Estimated by a model fitted to DFT

estimated r2SCAN+rVV10 run on SrMg(110) (Pm-3m)/TiSi(110) (Pnma) junction finished: work of separation per unit area = 1.8 J/m^2
estimated r2SCAN+rVV10 run on Al(111) on orthorhombic perovskite-type YAlO3(010) (remark: this method failed a lab check: a work of adhesion's change between two substrates) finished: interface separation energy = 2 J/m^2
estimated r2SCAN+rVV10 run on Zr(0001) (P6_3/mmc)/Cr5B3(001) (I4/mcm) junction finished: work of separation per unit area = 4.9 J/m^2
estimated r2SCAN+rVV10 run on Gd2Ti2O7(110) (Fd-3m)/ThO2(110) (Fm-3m) junction finished: work of separation per unit area = 1.1 J/m^2
estimated r2SCAN+rVV10 run on Tm(10-10) (P6_3/mmc)/Zr2Si(001) (I4/mcm) junction finished: work of separation per unit area = 3.1 J/m^2
estimated r2SCAN+rVV10 run on P6222 NbGe2(10-10) on Pm-3m SmRh(110) finished: work of separation per unit area = 3 J/m^2
estimated r2SCAN+rVV10 run on Nb6C5(11-1) (C2/m)/CaSO4(001) (Cmcm) junction (remark: this method failed a lab check: work of separation) finished: work of separation per unit area = 0.8 J/m^2
estimated r2SCAN+rVV10 run on CuCl(111)A (F-43m)/AlP(111)A (F-43m) junction finished: work of separation per unit area = 1.3 J/m^2
estimated r2SCAN+rVV10 run on Fd-3m Pd13Te3(100) on Pn-3m SiC2N4(100) (remark: this method failed a lab check: work of separation) finished: work of separation per unit area = 0.9 J/m^2
estimated r2SCAN+rVV10 run on Pd2B(101) (Pnnm)/Zr3GeO8(101) (I-42m) junction (remark: this method failed a lab check: work of separation) finished: work of separation per unit area = 1.7 J/m^2
estimated r2SCAN+rVV10 run on Pnma Ru4Si3(001) on Fm-3m BaTe(100) (remark: this method failed a lab check: work of separation) finished: work of separation per unit area = 1.3 J/m^2
estimated r2SCAN+rVV10 run on MoP2(010) (Cmc2_1)/MgSe(100) (Fm-3m) junction (remark: this method failed a lab check: work of separation) finished: work of separation per unit area = 0.3 J/m^2
estimated r2SCAN+rVV10 run on Cmcm ScGe2(010) on P21/m HfS3(001) (remark: this method failed a lab check: work of separation) finished: work of separation per unit area = 1.9 J/m^2
estimated r2SCAN+rVV10 run on Ti2GaN(0001) (P6_3/mmc)/Sm2O2S(0001) (P-3m1) junction (remark: this method failed a lab check: work of separation) finished: work of separation per unit area = 2.7 J/m^2
estimated r2SCAN+rVV10 run on TiAlN2(001) (P4/mmm) [rock salt (100)]/Cu(110) (Fm-3m) junction finished: work of separation per unit area = 2.2 J/m^2
estimated r2SCAN+rVV10 run on ScAl3(110) (Pm-3m)/Hf5Ge3(10-10) (P6_3/mcm) junction finished: work of separation per unit area = 3.1 J/m^2